Estimated by a model fitted to DFT

Compound & Theory & Remark & Ideal work of separation [J/m²] \\
\hline
orthorhombic NiGe(101) with a tetragonal Ni3P(110) overlayer & ML-r2SCAN+rVV10 & - & 3.29 \\
cubic MgAu(100) with a tetragonal Zr2Si(101) overlayer & ML-r2SCAN+rVV10 & - & 3.01 \\
P63/mmc Tm(0001) on R-3c LaAlO3(10-11) & ML-r2SCAN+rVV10 & this method failed a lab check: work of separation & 2.29 \\
orthorhombic LaLuO3(100) with a 3C-Ag(100) overlayer & ML-r2SCAN+rVV10 & this method failed a lab check: work of separation & 1 \\
Ru(0001) bonded to Ti-terminated Ti2SC(0001) (211 MAX type) & ML-r2SCAN+rVV10 & this method has passed no lab check, and failed one on pairs that react & 5.33 \\
tetragonal AlInP2(100) [zincblende (110)] with a L12 NbRh3(100) overlayer & ML-r2SCAN+rVV10 & this method failed a lab check: work of separation & 3.62 \\
CdI2-type PdTe2(0001) with a hexagonal Be(10-11) overlayer & ML-r2SCAN+rVV10 & - & 1.23 \\
hexagonal Ba4Ta2O9(0001) with a hexagonal AlN(0001)A overlayer & ML-r2SCAN+rVV10 & - & 1.5 \\